Within ML-HSE06 + SOC, an In0.375Ga0.625As/In0.25Al0.75As0.625P0.375 heterostructure on a (001) In0.25Ga0.75As substrate (remark: this method failed a lab check) is found to have an electron barrier from the first layer into the second of 0.56 eV.
Within ML-HSE06 + SOC, a gallium antimonide/In0.8125Al0.1875P heterostructure on a (001) InP substrate (remark: this method failed a lab check) is found to have an electron barrier from the first layer into the second of -0.30 eV.
Within ML-HSE06 + SOC, InAs0.875Sb0.125/CdSe0.9375Te0.0625 on InAs(110) (remark: this method failed a lab check) is found to have an electron barrier from the first layer into the second of 0.29 eV.
a Si0.46875Ge0.53125/Si0.4375Ge0.5625 heterostructure on a (001) Si0.75Ge0.25 substrate was studied in ML-HSE06 + SOC (remark: this method failed a lab check), where its electron barrier from the first layer into the second equals 0.01 eV.
an In0.5625Ga0.4375P/aluminum arsenide heterostructure on a (001) In0.25Al0.75As substrate was studied in ML-HSE06 + SOC (remark: this method failed a lab check), where its electron barrier from the first layer into the second equals 0.09 eV.
In0.5625Ga0.4375As/In0.9375Al0.0625As on In0.75Al0.25As(001) was studied in ML-HSE06 + SOC (remark: this method failed a lab check), where its electron barrier from the first layer into the second equals -0.02 eV.
Within ML-HSE06 + SOC, an Al0.875Ga0.125As/In0.1875Al0.6875Ga0.125As heterostructure on a (001) InSb substrate (remark: this method failed a lab check) is found to have an electron barrier from the first layer into the second of 0.03 eV.
an In0.125Al0.125Ga0.75As/ZnSe0.5Te0.5 heterostructure on a (001) InP substrate was studied in ML-HSE06 + SOC (remark: this method failed a lab check), where its electron barrier from the first layer into the second equals 0.66 eV.
Within ML-HSE06 + SOC, an In0.875Ga0.125As/In0.25Al0.75As0.5Sb0.5 heterostructure on a (001) InP substrate (remark: this method failed a lab check) is found to have an electron barrier from the first layer into the second of 1.15 eV.
an InAs0.3125P0.6875/Hg0.5Mg0.5S heterostructure on a (001) Cd0.625Mg0.375S substrate was studied in ML-HSE06 + SOC (remark: this method failed a lab check), where its electron barrier from the first layer into the second equals -0.17 eV.
an In0.1875Al0.8125As0.8125Sb0.1875/indium arsenide heterostructure on a (001) GaSb substrate was studied in ML-HSE06 + SOC (remark: this method failed a lab check), where its electron barrier from the first layer into the second equals -0.99 eV.
an Al0.9375Ga0.0625N/zinc oxide heterostructure on a (0001) GaN substrate was studied in ML-HSE06 + SOC (remark: this method failed a lab check), where its electron barrier from the first layer into the second equals -1.58 eV.